Surrogate-model predictions

With ML-predicted r2SCAN+rVV10, we obtain for P63/mmc InSe(0001) on P42/nmc HfO2(101) an ideal work of separation (W_sep) of 0.29 J/m^2.
With ML-predicted r2SCAN+rVV10, we obtain for Cmcm Al2TiO5(010) on R-3m SrZrN2(10-14) an ideal work of separation (W_sep) of 1.25 J/m^2.